Machine-learning estimates for known or invented materials

ML-DFT (r2SCAN) run on Si6 Ta1 W6 (P6̄2m) finished: room-temperature resistivity = 47 micro-ohm cm